All values below are estimates from a machine-learned model of what the named method would give, not calculations or measurements. Some random noise has been added.

The ML-r2SCAN+rVV10 number for the work of separation (relaxed separated slabs minus the joined interface, per unit area, with the impurity on its preferred side) of the Ce(111)/rock salt-type ZrC(001) boundary decorated with 1.4e15 Cl atoms per square centimetre (remark: this method has passed no lab check, and failed one on pairs that react) is 0.71 J/m2.
The ML-r2SCAN value of the relaxed film-substrate work of separation for Ni(001) on rutile-type RuO2(110) with 7.7 Ti atoms per square nanometre between them (remark: not checked against measurements) is 2.37 J/m2.
The ML-r2SCAN+rVV10 value of the work of separation after relaxation for Be(0001) bonded to B-ended NbB2(0001) (aluminium diboride structure) with Al at a coverage of 1/2 ML in between (remark: this method has passed no lab check, and failed one on pairs that react) is 3.00 J/m².
The ML-r2SCAN+rVV10 data give the relaxed work of separation (impurity left on the energetically preferred surface) for W(110) deposited over C impurities at 4.9e14 cm⁻² on Si-ended 312 MAX-type Ti3SiC2(0001) (remark: this method has passed no lab check, and failed one on pairs that react) as 4.05 J/m2.
In this work, the work of separation (relaxed separated slabs minus the joined interface, per unit area, with the impurity on its preferred side) for the Cu(111)/MoO2(-101) (tugarinovite structure) interface after the addition of 8.6 O atoms per square nanometre (remark: not checked against measurements) at the ML-r2SCAN level is 1.4 J/m2.
System: the interface between W(110) and NbO(110) (niobium monoxide structure) containing a sheet density of 1.1e15 O atoms per cm² (remark: not checked against measurements); functional: ML-r2SCAN; relaxed separation work: about 1.8 J/m2.
In the case of W5Si3-type Mo5Si3(101) coated with Sn(100), with H at 0.58 monolayer coverage at the boundary (remark: this method has passed no lab check, and failed one on pairs that react), the relaxed interfacial work of separation from ML-r2SCAN+rVV10 is about 1.2 J/m2.
The relaxed separation energy per unit area obtained with ML-r2SCAN for Ta-ended ε-Fe2N-type Ta2N(0001) coated with Sn(100), with O at an areal density of 5.8 nm^-2 at the boundary (remark: not checked against measurements) is 0.92 J/m2.
Result for an overlayer of Sn(100) on C-ended tungsten carbide-type WC(0001) with O at a coverage of 0.80 ML at the buried interface (remark: not checked against measurements), ML-r2SCAN level, work of adhesion (energy per area to part the interface into relaxed surfaces, leaving the impurity where the energy is lower): 1.46 J/m2.
The ML-r2SCAN+rVV10 functional places the relaxed adhesion energy (work per area to split the interface, minimized over which surface keeps the impurity) for the Re(0001)/MgO(110) (rock salt structure) boundary decorated with 4.6e14 atoms/cm² of S (remark: this method failed a lab check: a work of adhesion's change between two substrates) at about 0.69 J/m².
For the relaxed separation work (lower of the values for leaving the impurity on the film or on the substrate) of an overlayer of In(101) on fluorite-type NiSi2(110) with 8.8e14 C atoms per square centimetre at the buried interface (remark: this method has passed no lab check, and failed one on pairs that react), ML-r2SCAN+rVV10 yields 1.0 J/m².
The ML-r2SCAN+rVV10 functional places the relaxed interfacial work of separation for Sb(0001) on B-ended aluminium diboride-type HfB2(0001) with an amount of Al equivalent to 1.86 ML trapped beneath the film (remark: this method has passed no lab check, and failed one on pairs that react) at 1.2 J/m².
This section concerns Ru(0001) bonded to MoO2(010) (tugarinovite structure) with an amount of F equivalent to 0.62 ML in between (remark: this method has passed no lab check, and failed one on pairs that react), whose relaxed adhesion energy (work per area to split the interface, minimized over which surface keeps the impurity) in ML-r2SCAN+rVV10 is about 1.8 J/m².
The ML-r2SCAN prediction for the impurity-modified work of separation of the Al(111)/V-ended VB2(0001) (aluminium diboride structure) junction incorporating 6.5 atoms of O per square nanometre (remark: not checked against measurements) is about 1.73 J/m².
